ML-DFT (r2SCAN) gives Sc2AuB2 in Cmmm a plasma frequency of 4.8 eV. ML-r2SCAN+rVV10 gives amorphous Si36P35B21Al8 oxide (remark: a learned potential made the glass) a density of 2.3 g/cm³. ML-r2SCAN+rVV10 predicts that the (001) facet of CsC4 in Pmma, No. 51 has a surface energy of 0.2 J/m2. ML-DFT (r2SCAN) predicts that HgZn2Se3 in Cc (temperature: 300) has a mean lattice thermal conductivity with one isotope of each element at 300 K by the Boltzmann equation in r2SCAN of 1.5 W/(m K).